Neural-network predictions for known or invented materials (not calculations)

Compound	Functional	Interfacial energy [J/m²]
GdSi/AlGaN2(0001)	ML-r2SCAN meta-GGA	0.58
ScP/CdZnTe2(110)	ML-r2SCAN meta-GGA	0.56
Ti3Ga/CdTe(001)	ML-r2SCAN meta-GGA	0.38
Be/ZnO(0001)	ML-r2SCAN meta-GGA	-4.71